Task: estimate the ML-r²SCAN result for the Sc$_{3}$InCu$_{4}$Ag$_{8}$S$_{16}$ (0001) surface (space group R3m, No. 160).
Answer: WF 5.73 eV